Rough figures, taken from calculations and perturbed at random

Q: What does approximate HSE give for a complex of a vacancy on the Ga sublattice and a Sc substitutional on Ga in wurtzite GaN (remark: Sc_Ga–v_Ga can rearrange into a lower defect)?
A: The binding energy (positive if they attract) (Sc_Ga(0) + v_Ga(+1) → Sc_Ga–v_Ga(+1)) is 0.12 eV.

Task: estimate the approximate HSE result for a complex of a La substitutional on Al and a Ga substitutional on Al in corundum (Al2O3).
Answer: transition level above valence band (+2/+1) 0.08 eV

Task: estimate the approximate HSE result for a complex of a Ta substitutional on Hf and a Sc substitutional on Hf in polar orthorhombic HfO2 (Pca21, orthorhombic).
Answer: transition level above valence band (0/-1) 4.48 eV

Q: What does approximate r²SCAN give for Au interstitial migration in wurtzite AlN (P63mc, hexagonal) (q=-1)?
A: The migration barrier (within the (0 0 1) plane) is 0.64 eV.